Rough figures, taken from calculations and perturbed at random

approximate HSE06 predicts that Ga on Al's site next to Y on Al's site in alpha-Al2O3 (R-3c) has a transition level ε(+/0) measured from the VBM of 0.64 eV. approximate HSE06 predicts that a pair made of substitutional F on the O site and substitutional C on the O site in m-HfO2 has a transition level ε(2+/−) measured from the VBM of 3.05 eV. approximate HSE06 predicts that a pair made of a vacant In site and substitutional Zn on the In site in cubic In2O3 (remark: Zn_In–v_In(-4) may not be converged) has a transition level ε(−/4−) measured from the VBM of 2.62 eV.